Values estimated by a neural network

Tb2(SO4)3 in R-3c; ML-DFT (r2SCAN); mean phonon frequency: 494 cm^-1
tetragonal Sn2BaAs2 in P42mc; ML-r²SCAN+rVV10; mean phonon frequency: 119 cm^-1
cubic Zr6CdI15 in Im-3m; ML-DFT (r2SCAN); mean phonon frequency: 101 cm^-1
Ga(SeH)Se in Cc; ML-DFT (r2SCAN); mean phonon frequency: 371 cm^-1
hexagonal BeLuLa3Te7 in P63; ML-DFT (r2SCAN); mean phonon frequency: 119 cm^-1
monoclinic InSiP in Cc; ML-DFT (r2SCAN); mean phonon frequency: 247 cm^-1
monoclinic InYLuSe2O in C2; ML-DFT (r2SCAN); mean phonon frequency: 164 cm^-1
hexagonal Nb5Se6 in P63/mcm; ML-DFT (r2SCAN); mean phonon frequency: 179 cm^-1
RbLiMnO2 in C2/m; ML-r²SCAN+U; mean phonon frequency: 286 cm^-1
cubic Pd4InCuS8 in F-43m; ML-DFT (r2SCAN); mean phonon frequency: 213 cm^-1
tetragonal GdInAs2 in P-4m2; ML-r²SCAN+rVV10; mean phonon frequency: 131 cm^-1
hexagonal Zr3TiBaO9 in P-6c2; ML-DFT (r2SCAN); mean phonon frequency: 346 cm^-1
orthorhombic Ag2GaZnAl5Sc2 in Immm; ML-DFT (r2SCAN); mean phonon frequency: 188 cm^-1
AuInSb4S8 in P-42m; ML-r²SCAN+rVV10; mean phonon frequency: 168 cm^-1
orthorhombic SrCa3P3 in Cmcm; ML-DFT (r2SCAN); mean phonon frequency: 179 cm^-1
tetragonal NbW3 in P4/mmm; ML-DFT (r2SCAN); mean phonon frequency: 170 cm^-1
monoclinic V2MgO4 in P21/c; ML-r²SCAN+U; mean phonon frequency: 390 cm^-1
monoclinic MnLiLaSe3 in P21/m; ML-DFT (r2SCAN); mean phonon frequency: 154 cm^-1
rhombohedral CdCs4I6 in R-3c; ML-r²SCAN+rVV10; mean phonon frequency: 65.0 cm^-1
Be5Te4Se in Imm2; ML-DFT (r2SCAN); mean phonon frequency: 288 cm^-1
Cu2BaO3 in Pmmn; ML-DFT (r2SCAN); mean phonon frequency: 271 cm^-1
hexagonal GaCoHf in P-62m; ML-DFT (r2SCAN); mean phonon frequency: 165 cm^-1
orthorhombic Ca2PN in Cmcm; ML-DFT (r2SCAN); mean phonon frequency: 258 cm^-1
monoclinic Mn3LiNaO4 in P2; ML-r²SCAN+U; mean phonon frequency: 305 cm^-1
triclinic nickel orthovanadate in P-1; ML-DFT (r2SCAN); mean phonon frequency: 392 cm^-1
triclinic NaHMo2O7 in P-1; ML-DFT (r2SCAN); mean phonon frequency: 491 cm^-1
Zr2Ni3Ge in P63/mmc; ML-DFT (r2SCAN); mean phonon frequency: 172 cm^-1
SrBaF4 in I41/amd; ML-DFT (r2SCAN); mean phonon frequency: 198 cm^-1
trigonal erbium oxyselenide in P-3m1; ML-DFT (r2SCAN); mean phonon frequency: 252 cm^-1
rhombohedral MgAs2 in R-3m; ML-DFT (r2SCAN); mean phonon frequency: 164 cm^-1
CsY3O2 in P-3m1; ML-DFT (r2SCAN); mean phonon frequency: 194 cm^-1
BaC2O5 in Pbam; ML-DFT (r2SCAN); mean phonon frequency: 582 cm^-1